A fitted model's guesses for real and hypothetical materials.

ML-r²SCAN + SOC predicts that Mg2Ir2Se5 (space group P-3m1) has a CB spin splitting of 0.0 meV. ML-r²SCAN + SOC predicts that rhombohedral Co₂Ge₃Te₃ (space group R3̄, No. 148) has a CB spin splitting of 0.0 meV. ML-r²SCAN + SOC gives C10H8ZnN6S2 (space group Cmce) a CB spin splitting of 0.0 meV. ML-r²SCAN + SOC gives monoclinic BiInH₂F₈ (space group C2/m, No. 12) a CB spin splitting of 0.0 meV.